These calculated values have been blurred a little, so none is exact

[approximate HSE06] monoclinic HfO2, nearest-neighbor pair of Y substituting for Hf and a Nb atom occupying a Hf site: position of the 0/-1 level above the VBM = 4.11 eV